Machine-learning estimates, not calculations

According to ML-estimated r²SCAN+rVV10, the Al(001)/YF3(001) interface (remark: this method failed a lab check: a work of adhesion's change between two substrates) has a work of separation of 0.56 J/m².